A machine-learned model estimated all of the following values to approximate the stated functional; they are not calculations or measurements. Some random noise has been added.

According to ML-HSE06, the neutral complex binding energy for a pair of adjacent defects in germanium comprising Br on a host lattice site and Co at an interstitial site equals 1.5 eV.
The ML-HSE06 value of the association energy (energy released on pairing, with all species neutral) for ZrSiO4 containing a single Ca atom replacing Si and the Pt_i defect as nearest neighbours is 6.6 eV.
Estimated relaxed separation energy per unit area for an interface holding F at an areal density of 7.0 nm^-2 between Mo(110) and NbC(001) (rock salt structure) (remark: this method has passed no lab check, and failed one on pairs that react) (ML-r2SCAN+rVV10): 1.3 J/m².
For reference, the ML-HSE06 neutral-pair binding energy for substitutional S adjacent to Ga on a host lattice site in silicon is about 1.7 eV.
Entry for amorphous Ca0.8Ge0.2O1.2 on SiGe(001) with an extra Mo atom between lattice sites at the interface (remark: an idealized interface; a learned potential made the glass): ML-r2SCAN dopant segregation energy = about -0.42 eV.
The short answer is that the ML-r2SCAN relaxed adhesion energy (work per area to split the interface, minimized over which surface keeps the impurity) for tugarinovite-type MoO2(-101) coated with Bi(0001), with an amount of F equivalent to 2.25 ML at the boundary (remark: not checked against measurements) is about 0.6 J/m2.
In the case of interstitial Nb located at the SiGe(001)/Sr boundary (remark: an idealized interface), the interface segregation energy (lowest-energy interface site minus semiconductor bulk site) from ML-r2SCAN is -0.9 eV.
The ML-HSE06 functional places the pair binding energy for substitutional Al in the first coordination shell of the Mn interstitial in Ge (Fd-3m) (remark: all defects neutral) at 1.7 eV.
In ML-r2SCAN, the interface segregation energy (referenced to the dopant inside the semiconductor, negative if the best interface site attracts it) associated with an extra Cu atom between lattice sites at the junction of Ti5Sn3 and Si(111) (remark: an idealized interface) is -2.4 eV.
The table lists the ML-HSE06 neutral complex binding energy for a defect pair in monolayer WS2 with N at a site normally held by S next to Mn substituting for W as 1.00 eV.
System: the Al interstitial directly beside H on the O sublattice in rutile TiO2; functional: ML-HSE06; association energy (energy released on pairing, with all species neutral): 1.0 eV.
With ML-HSE06, the pair binding energy (energy of the isolated neutral defects minus that of the neutral pair) for CeO2 (Fm-3m) with Mg on the Ce sublattice sitting right next to substitutional C on the O site is 3.7 eV.
With ML-r2SCAN, the relaxed separation work (lower of the values for leaving the impurity on the film or on the substrate) for the Ba(110)/Y-ended aluminium diboride-type YB2(11-21) interface with 5.4 H atoms per square nanometre (remark: not checked against measurements) is about 1.0 J/m2.
For a system consisting of Li at an interstitial site at the junction of Ni3Ge (Cu3Au type) and Si(110) (remark: an idealized interface), the ML-r2SCAN bulk-to-interface segregation energy is -0.9 eV.
For reference, the ML-HSE06 binding energy for the nearest-neighbour pair of an adsorbed Ti atom and Y at a site normally held by Te in monolayer MoTe2 (remark: all defects neutral) is 1.0 eV.
ML-HSE06 puts the pair stabilization energy (energy saved by combining two neutral defects into a neutral complex) for HfO2 (Pca21) with a single C atom replacing O sitting right next to an interstitial Pd atom at 4.6 eV.
[ML-r2SCAN] The interface segregation energy (lowest-energy interface site minus semiconductor bulk site) for interstitial H placed at the NbGe2-on-SiGe(110) interface (remark: an idealized interface) is -1.3 eV.
For the work of separation (relaxed separated slabs minus the joined interface, per unit area, with the impurity on its preferred side) for Co(0001)/fluorite-type CaF2(111) with 6.6 atoms of Cl per square nanometre between film and substrate (remark: this method failed a lab check: a work of adhesion's change between two substrates), the ML-r2SCAN+rVV10 value is about 0.39 J/m2.
